the interface between WB₂ and AlN(0001) was studied in ML-r2SCAN with HSE06 band edges (remark: this method failed a lab check), where its n-type Schottky barrier equals 2.88 eV.